Estimates, from a fitted model

fwiw the ML-estimated C_13 of NdPPt is 93 gigapascals